Estimates for ideal, clean interfaces

[surrogate r2SCAN+rVV10] OsB2(110) (ruthenium diboride type)/Pt(001) interface (remark: this method has passed no lab check, and failed one on pairs that react): work of separation W_sep = 4.5 J/m^2